Formula; Space group; Method; Wavelength of the dip in reflectivity [nm]
orthorhombic MgScSn2; Cmmm; ML-DFT-r2SCAN; 473
tetragonal InIr4Y5; P4/mmm; ML-DFT-r2SCAN; 443
cubic Pd3Se4; Fd-3m; ML-DFT-r2SCAN; 497
LaIr2AlGe; P4/nmm; ML-DFT-r2SCAN; 619